Estimates, from a fitted model

For each compound: ML-estimated average atomic volume [Å³ per atom]; ML-estimated characteristic Debye temperature [K]
Sr$_{0.05}$Ca$_{0.95}$MgSi$_2$O$_6$: 11.02, 662
RbV$_3$Mg$_3$O$_{11}$: 13.06, 482
Sm$_2$In$_5$H$_7$C$_4$O$_{14}$: 11.82, 344
CdNiF4 (I41/a): 12.07, 357
GdCd4B2.9La0.1O10: 12.10, 363
Gd$_{11}$Zn$_6$As$_{12}$: 23.0, 263
RbTeI$_3$: 44.2, 108
RbPd$_2$Cl$_5$: 25.8, 158
Sr$_{0.8}$Eu$_{0.2}$Sm$_3$ (#166): 39.9, 143
Y2GeTl2O8 (Pbcn): 13.12, 365
OsPb: 20.2, 189
CaMgLa$_6$H$_{12}$O$_{17}$ (#13): 10.93, 385
Ag$_2$PdBr$_{3.32}$Cl$_{0.68}$: 26.1, 126
C$_4$Fe$_4$H$_8$O$_2$Te: 11.16, 300
LaV$_2$ClO$_9$: 14.83, 319
BaAu$_{13}$: 18.81, 155